Within ML-r2SCAN+rVV10, the (010) surface plane of LaRh2Al3 [Cmcm] is found to have a work function of 3.58 eV. A neutral vacancy on the iron sublattice in Ti4Fe4Si7 [I4/mmm] (Fe-rich) was studied in ML-r²SCAN, where its ΔE_f equals 1.63 eV. Within ML-HSE, NaLa7Bi7ISe32 [I-42d] is found to have an estimated VBM–CBM gap of 1.36 eV. The (011) surface plane of Cu2Si4O9 [P21/c] was studied in ML-r²SCAN, where its E_vac − E_VBM equals 5.35 eV.